Calculated results with some random noise added

Crystal  Space group  System  Functional  Result
GaN (gallium(III) nitride)  -  magnesium substituting for gallium paired with boron substituting for gallium  approximate HSE  pairing energy for (B_Ga-Mg_Ga)⁰ formed from B_Ga⁰ + Mg_Ga⁰ (energy released on pairing) 0.57 eV
α-quartz SiO2  P3221  Mg on Si's site next to interstitial Li  approximate HSE  pairing energy for (Mg_Si-Liᵢ)⁻ formed from Mg_Si²⁻ + Liᵢ⁺ (energy released on pairing) 2.75 eV